Machine-learning estimates, not calculations

ML-estimated r²SCAN+rVV10 run on rhombohedral CaPdF₆(10-11)/cubic C(100) finished: ideal work of separation = 0.5 J/m2
ML-estimated r²SCAN+rVV10 run on cubic Li(110)/cubic YH₂(111) finished: ideal work of separation = 0.9 J/m2